Machine-learning estimates, not calculations

Q: What does estimated r²SCAN+rVV10 give for a film of Ge2As2Te5(0001) on ScNbO4(010)?
A: The W_sep is 0.37 J m-2.

Task: estimate the estimated r²SCAN+rVV10 result for P63/mmc Cd(0001) on R-3c Al2O3(0001) (remark: this method failed a lab check: work of separation).
Answer: W_sep 0.76 J m-2